Mg5Ge2N6 (#12), Mg/Ge site exchange, charge: 0 | ML-r²SCAN | energy to exchange two nearby atoms: 2.01 eV
Ge2SiO6 (#136) | ML-HSE06 | estimated band gap: 4.89 eV
SrBaNb2O7 (#14), at 300 K | ML-r²SCAN | isotopically pure lattice thermal conductivity: 2.11 W/(m K)
orthorhombic TiGe2 (010)/hexagonal YGa2 (0001) interface, lattice match 3 | ML-r2SCAN+rVV10 (remark: this method failed a lab check) | work of separation: 2.66 J/m²